Surrogate-model predictions.

NiV on amorphous SiO2 | ML-r²SCAN (remark: a learned potential made the glass) | unrelaxed work of separation 1.18 J/m^2